Neural-network predictions for known or invented materials (not calculations).

Zn0.125Mg0.875S0.875Se0.125/Si0.28125Ge0.71875 on GaAs(110) | ML-HSE06 + spin-orbit coupling (remark: this method failed a lab check) | conduction band offset of Si0.28125Ge0.71875 with respect to Zn0.125Mg0.875S0.875Se0.125: -0.37 eV
Al0.3125Ga0.6875As0.6875P0.3125/In0.6875Al0.3125P on GaAs(001) | ML-HSE06 + spin-orbit coupling (remark: this method failed a lab check) | conduction band offset of In0.6875Al0.3125P with respect to Al0.3125Ga0.6875As0.6875P0.3125: -0.04 eV
InAs0.875P0.125/ZnS0.3125Se0.625Te0.0625 on InP(001) | ML-HSE06 + spin-orbit coupling (remark: this method failed a lab check) | conduction band offset of ZnS0.3125Se0.625Te0.0625 with respect to InAs0.875P0.125: 0.70 eV
Al0.75Ga0.25P/In0.25Ga0.75P on Al0.5Ga0.5P(110) | ML-HSE06 + spin-orbit coupling (remark: this method failed a lab check) | conduction band offset of In0.25Ga0.75P with respect to Al0.75Ga0.25P: 0.25 eV
In0.125Al0.875As/Zn0.8125Mg0.1875S0.375Se0.625 heterojunction (substrate: Zn0.875Cd0.125Se(001)) | ML-HSE06 + spin-orbit coupling (remark: this method failed a lab check) | conduction band offset of Zn0.8125Mg0.1875S0.375Se0.625 with respect to In0.125Al0.875As: -0.17 eV
InAs/AlAs0.25Sb0.75 heterojunction (substrate: In0.75Al0.25As(110)) | ML-HSE06 + spin-orbit coupling (remark: this method failed a lab check) | conduction band offset of AlAs0.25Sb0.75 with respect to InAs: 1.08 eV
In0.25Ga0.75As0.25Sb0.75/InAs0.125P0.875 heterojunction (substrate: InP(001)) | ML-HSE06 + spin-orbit coupling (remark: this method failed a lab check) | conduction band offset of InAs0.125P0.875 with respect to In0.25Ga0.75As0.25Sb0.75: -0.27 eV
AlAs0.5625Sb0.4375/AlAs0.375Sb0.625 on In0.75Al0.25As(001) | ML-HSE06 + spin-orbit coupling (remark: this method failed a lab check) | conduction band offset of AlAs0.375Sb0.625 with respect to AlAs0.5625Sb0.4375: 0.14 eV
In0.1875Al0.125Ga0.6875As0.125P0.875/GaAs0.375P0.625 heterojunction (substrate: InP(001)) | ML-HSE06 + spin-orbit coupling (remark: this method failed a lab check) | conduction band offset of GaAs0.375P0.625 with respect to In0.1875Al0.125Ga0.6875As0.125P0.875: -0.10 eV
CdS0.6875Te0.3125/Cd0.375Mg0.625Se0.8125Te0.1875 heterojunction (substrate: GaSb(001)) | ML-HSE06 + spin-orbit coupling (remark: this method failed a lab check) | conduction band offset of Cd0.375Mg0.625Se0.8125Te0.1875 with respect to CdS0.6875Te0.3125: 0.59 eV
In0.3125Al0.5625Ga0.125Sb/In0.875Ga0.125As heterojunction (substrate: InP(001)) | ML-HSE06 + spin-orbit coupling (remark: this method failed a lab check) | conduction band offset of In0.875Ga0.125As with respect to In0.3125Al0.5625Ga0.125Sb: -1.02 eV
GaAs/GaP heterojunction (substrate: GaAs(001)) | ML-HSE06 + spin-orbit coupling (remark: this method failed a lab check) | conduction band offset of GaP with respect to GaAs: 0.02 eV
InSb/AlAs0.1875Sb0.8125 heterojunction (substrate: InP(001)) | ML-HSE06 + spin-orbit coupling (remark: this method failed a lab check) | conduction band offset of AlAs0.1875Sb0.8125 with respect to InSb: 0.49 eV
GaAs0.25Sb0.75/In0.5625Al0.4375As heterojunction (substrate: Al0.625Ga0.375Sb(001)) | ML-HSE06 + spin-orbit coupling (remark: this method failed a lab check) | conduction band offset of In0.5625Al0.4375As with respect to GaAs0.25Sb0.75: -0.03 eV
In0.375Al0.625As0.1875Sb0.8125/In0.5625Al0.4375Sb heterojunction (substrate: GaSb(001)) | ML-HSE06 + spin-orbit coupling (remark: this method failed a lab check) | conduction band offset of In0.5625Al0.4375Sb with respect to In0.375Al0.625As0.1875Sb0.8125: -0.03 eV
In0.6875Al0.0625Ga0.25As/GaAs0.5Sb0.5 on GaAs(001) | ML-HSE06 + spin-orbit coupling (remark: this method failed a lab check) | conduction band offset of GaAs0.5Sb0.5 with respect to In0.6875Al0.0625Ga0.25As: 0.63 eV
In0.5625Al0.25Ga0.1875As/Cd0.125Mg0.875S on In0.0625Al0.9375P(001) | ML-HSE06 + spin-orbit coupling (remark: this method failed a lab check) | conduction band offset of Cd0.125Mg0.875S with respect to In0.5625Al0.25Ga0.1875As: 0.42 eV
Si/Si0.96875Ge0.03125 heterojunction (substrate: Si0.75Ge0.25(001)) | ML-HSE06 + spin-orbit coupling (remark: this method failed a lab check) | conduction band offset of Si0.96875Ge0.03125 with respect to Si: 0.02 eV
Al0.8125Ga0.1875As0.75Sb0.25/Ga0.5625Al0.4375Sb heterojunction (substrate: GaAs(001)) | ML-HSE06 + spin-orbit coupling (remark: this method failed a lab check) | conduction band offset of Ga0.5625Al0.4375Sb with respect to Al0.8125Ga0.1875As0.75Sb0.25: -0.05 eV
InAs/In0.3125Al0.6875As0.25Sb0.75 on GaSb(001) | ML-HSE06 + spin-orbit coupling (remark: this method failed a lab check) | conduction band offset of In0.3125Al0.6875As0.25Sb0.75 with respect to InAs: 1.30 eV
In0.25Ga0.75As/Al0.3125Ga0.6875As heterojunction (substrate: GaAs(110)) | ML-HSE06 + spin-orbit coupling (remark: this method failed a lab check) | conduction band offset of Al0.3125Ga0.6875As with respect to In0.25Ga0.75As: 0.43 eV
Al0.125Ga0.875N/In0.3125Al0.6875N on In0.375Ga0.625N(0001) | ML-HSE06 + spin-orbit coupling (remark: this method failed a lab check) | conduction band offset of In0.3125Al0.6875N with respect to Al0.125Ga0.875N: -0.08 eV
In0.75Al0.25As0.8125P0.1875/In0.9375Ga0.0625As0.25Sb0.75 heterojunction (substrate: In0.75Al0.25As(001)) | ML-HSE06 + spin-orbit coupling (remark: this method failed a lab check) | conduction band offset of In0.9375Ga0.0625As0.25Sb0.75 with respect to In0.75Al0.25As0.8125P0.1875: 0.05 eV
Zn0.25Cd0.75S0.5Te0.5/Hg0.1875Cd0.8125S0.375Se0.625 on InP(110) | ML-HSE06 + spin-orbit coupling (remark: this method failed a lab check) | conduction band offset of Hg0.1875Cd0.8125S0.375Se0.625 with respect to Zn0.25Cd0.75S0.5Te0.5: -0.65 eV